Estimates for ideal, clean interfaces

compound, functional, remark, work of separation [J/m²]
V(110) on TiSi2(010) (C54 structure), estimated r2SCAN+rVV10, "this method has passed no lab check, and failed one on pairs that react", 4.4
Ga4GeO8(001) on top of Cu2CdGeTe4(110), estimated r2SCAN+rVV10, -, 0.6
LuPd(110) on top of Sr4As2O(001), estimated r2SCAN+rVV10, this method failed a lab check: work of separation, 1.4
YNi2(110) on top of Cu6Sn5(100), estimated r2SCAN+rVV10, -, 3